Surrogate-model predictions

Formula; Functional; Remark; Work of separation [J/m²]
P-62m Pd2Si(10-10) on Fm-3m Pt(111); ML-r²SCAN+rVV10; -; 3.9
bcc Ta(110)/fluorite-type HgF2(110) interface; ML-r²SCAN+rVV10; this method failed a lab check: work of separation; 4.68